1. SrLu2ZrO6 [#146]: ML-hybrid DFT (HSE06) estimated VBM–CBM gap 6.01 eV
2. Sr7Bi2GeO6 [#68]: ML-hybrid DFT (HSE06) estimated VBM–CBM gap 1.62 eV
3. Lu(OH)2Cl [#62]: ML-hybrid DFT (HSE06) estimated VBM–CBM gap 6.39 eV
4. Al6MoO12 [#1]: ML-hybrid DFT (HSE06) estimated VBM–CBM gap 3.50 eV
5. Ra2SrIn2Bi4 [#12]: ML-hybrid DFT (HSE06) estimated VBM–CBM gap 0.00 eV
6. Ga24Ge5TcO48 [P2/m]: ML-hybrid DFT (HSE06) estimated VBM–CBM gap 2.88 eV
7. Al2SbSe2 [#12]: ML-hybrid DFT (HSE06) estimated VBM–CBM gap 1.18 eV
8. Dy3Cu3As4 [#220]: ML-hybrid DFT (HSE06) (remark: 4f levels left out) estimated VBM–CBM gap 0.96 eV
9. Ba2SrAu2Al2O5 [I4/mmm]: ML-DD-r²SCANH with spin-orbit coupling estimated VBM–CBM gap 1.67 eV
10. zinc-blende YN: ML-hybrid DFT (HSE06) estimated VBM–CBM gap 2.97 eV
11. MnTl2Zn3O8 [#58]: ML-hybrid DFT (HSE06) estimated VBM–CBM gap 1.79 eV
12. Cr3In3TiS8 [#166]: ML-hybrid DFT (HSE06) estimated VBM–CBM gap 0.00 eV